Surrogate-model predictions

Task: estimate the ML-predicted HSE06 result for a nearest-neighbor pair of B on the Si site and As at a Si site in orthorhombic Si2N2O.
Answer: stabilization energy of the pair in As_Si(+1) + B_Si(-1) → As_Si–B_Si(0) 1.06 eV

Q: What does ML-predicted HSE06 give for lanthanum replacing a hafnium atom paired with a nickel atom at an interstitial site in monoclinic HfO2?
A: The binding energy (Fermi level at the host's own trapped hole's level) is 0.04 eV.

Task: estimate the ML-predicted HSE06 result for the Al monovacancy and the Na_i defect on neighbouring sites in α-Al2O3 (R-3c).
Answer: defect-pair binding energy for v_Al(-3) + Na_i(+1) → v_Al–Na_i(-2) 2.83 eV

Q: What does ML-predicted HSE06 give for Be on Ti's site next to Mn on Ti's site in rutile TiO2?
A: The binding energy (Fermi level at the host's own trapped hole's level) is 0.22 eV.

Q: What does surrogate HSE06 give for Sc in place of one Ce atom paired with Ti substituting for Ce in ceria (CeO2) (Fm-3m)?
A: The binding energy in the neutral charge state is 0.51 eV.

Q: What does ML-predicted HSE06 give for Al on Ga's site next to Nb on Ga's site in zinc-blende GaP?
A: The binding energy, neutral complex from neutral partners is 0.05 eV.

Q: What does ML-estimated HSE06 give for Zn at a site normally held by Ga directly beside the Ge-on-Ga substitution in wurtzite GaN (P63mc)?
A: The neutral complex dissociation energy is 3.38 eV.

Task: estimate the ML-estimated HSE06 result for B on Al's site next to P on Al's site in wurtzite AlN.
Answer: neutral binding energy 0.72 eV

Task: estimate the ML-predicted HSE06 result for a complex of substitutional W on the Zn sublattice and a Cu_i interstitial in zinc-blende ZnTe.
Answer: pair binding energy for a Fermi level at mid-gap 0.32 eV

Q: What does ML-predicted HSE06 give for a Sc_Hf substitution beside iron in place of one hafnium atom in hafnon (HfSiO4)?
A: The energy gain upon Fe_Hf(0) + Sc_Hf(-1) → Fe_Hf–Sc_Hf(-1) is 0.09 eV.

Q: What does ML-predicted HSE06 give for a Sn_Ge substitution beside F replacing a Ge atom in diamond-cubic Ge (Fd-3m)?
A: The binding energy (positive if they attract) (F_Ge(0) + Sn_Ge(0) → F_Ge–Sn_Ge(0)) is 0.73 eV.

Task: estimate the surrogate HSE06 result for Br substituting for As next to C at a site normally held by As in cubic BAs (F-43m).
Answer: binding energy for E_F pinned at the conduction band's bottom 0.37 eV

Q: What does ML-estimated HSE06 give for substitutional In on the W sublattice next to Nb substituting for W in 2H-WSe2 (P63/mmc)?
A: The stabilization energy of the pair in In_W(0) + Nb_W(-1) → In_W–Nb_W(-1) is 0.01 eV.

Task: estimate the ML-predicted HSE06 result for substitutional nitrogen on the arsenic sublattice next to sulfur at an arsenic site in cubic AlAs.
Answer: neutral-state association energy 0.05 eV

Task: estimate the surrogate HSE06 result for a nearest-neighbor pair of a manganese atom at an interstitial site and a hafnium atom occupying a tin site in alpha-SnO (P4/nmm).
Answer: binding energy (positive if they attract) (Hf_Sn(0) + Mn_i(+3) → Hf_Sn–Mn_i(+3)) 0.23 eV

Task: estimate the estimated HSE06 result for Ba on Ga's site next to Se on As's site in zinc-blende GaAs.
Answer: neutral-state association energy 1.74 eV